Estimates only: a machine-learned model predicted what each named method would give, and no value below is a calculation or measurement. Some random noise has been added.

We report the ML-estimated r2SCAN+rVV10 relaxed separation work (lower of the values for leaving the impurity on the film or on the substrate) for an interface holding carbon at 1 monolayer coverage between Sn (100) and Pd2Si (10-11) (remark: this method has passed no lab check, and failed one on pairs that react) as about 1.1 J m⁻².
Applied to Ni2Si (100) covered first with hydrogen at a dose of 8.5e14 cm^-2 and then with K (110) (remark: not checked against measurements), ML-estimated DFT (r2SCAN) gives the relaxed work of adhesion as about 1.2 J m⁻².
The entry for the Ni (111)/β-gallia-type Al2O3 (100) stack with chlorine impurities at 1.0e15 cm⁻² between the layers (remark: not checked against measurements) records the ML-estimated DFT (r2SCAN) relaxed work of separation (impurity left on the energetically preferred surface) as 0.13 J m⁻².
As for the TiN (001)/polar orthorhombic hafnia-type HfO2 (100) stack with fluorine at 5.5 atoms per nm² between the layers (remark: this method failed a lab check: a work of adhesion's change between two substrates), the relaxed separation energy per unit area with ML-estimated r2SCAN+rVV10 comes out at 1.56 J m⁻².
The ML-estimated r2SCAN+rVV10 data give the work of adhesion (energy per area to part the interface into relaxed surfaces, leaving the impurity where the energy is lower) for Sb (0001) on corundum-type Al2O3 (0001) with fluorine at a coverage of 2.00 ML between them (remark: this method failed a lab check: a work of adhesion's change between two substrates) as 1.1 J m⁻².
The value we adopt for the ML-estimated r2SCAN+rVV10 relaxed work of separation of Rh (001)/polar orthorhombic hafnia-type ZrO2 (100) with nitrogen at 1.9 atoms per nm² between film and substrate (remark: this method failed a lab check: a work of adhesion's change between two substrates) is about 1.6 J m⁻².
Turning to an interface holding 3.2 atoms of chlorine per square nanometre between CuAu (101) and 4H-type SiC (10-10) (remark: this method failed its lab check), the ML-estimated r2SCAN+rVV10 relaxed separation work amounts to 1.15 J m⁻².
We consider TiN (001) on V2C (110) with 4.6 titanium atoms per square nanometre trapped beneath the film (remark: this method has passed no lab check, and failed one on pairs that react), for which the ML-estimated r2SCAN+rVV10 work of separation after relaxation is 3.0 J m⁻².
For the relaxed adhesion energy (work per area to split the interface, minimized over which surface keeps the impurity) for the Y (0001)/YF3 (010) boundary decorated with 10.8 atoms/nm² of chromium (remark: this method failed a lab check: a work of adhesion's change between two substrates), the ML-estimated r2SCAN+rVV10 value is 0.8 J m⁻².
As for the Co (0001)-on-corundum-type In2O3 (11-20) interface carrying nitrogen at 12.3 atoms per nm² (remark: this method failed a lab check: a work of adhesion's change between two substrates), the work of separation after relaxation with ML-estimated r2SCAN+rVV10 comes out at about 0.3 J m⁻².
The ML-estimated r2SCAN+rVV10 film-substrate work of separation (including relaxation, with the impurity remaining on the surface where it is more stable) for Ir (111)/ZnAl2O4 (001) with 1.4e15 carbon atoms per square centimetre between film and substrate (remark: this method failed a lab check: a work of adhesion's change between two substrates) is 1.3 J m⁻².
Within ML-estimated r2SCAN+rVV10, the relaxed work of separation (impurity left on the energetically preferred surface) for the W (110)/tungsten carbide-type TaN (10-10) junction incorporating 14.2 phosphorus atoms per square nanometre (remark: this method has passed no lab check, and failed one on pairs that react) comes to 0.42 J m⁻².
The ML-estimated DFT (r2SCAN) number for the separation energy per unit area (after relaxation, impurity kept on the side that minimizes the energy) of Ta3N5 (011) coated with Cu (111), with 5.3 atoms/nm² of chlorine at the boundary (remark: not checked against measurements) is 0.3 J m⁻².
Evaluating the relaxed work of separation (impurity left on the energetically preferred surface) for the In (101)/LiF (110) boundary decorated with 6.0e14 atoms/cm² of hydrogen (remark: not checked against measurements) with ML-estimated DFT (r2SCAN) gives 0.34 J m⁻².
Using ML-estimated DFT (r2SCAN), we find that the relaxed separation work (lower of the values for leaving the impurity on the film or on the substrate) for the Tl (0001)/CoSi (001) boundary decorated with nitrogen at an areal density of 10.4 nm^-2 (remark: not checked against measurements) is 0.9 J m⁻².
ML-estimated DFT (r2SCAN) interfacial work of separation (both surfaces relaxed, impurity retained by the one that binds it more strongly) for the Ga (010)/4H-type SiC (11-20) stack with 10.3 atoms of hydrogen per square nanometre between the layers (remark: not checked against measurements): 0.8 J m⁻².
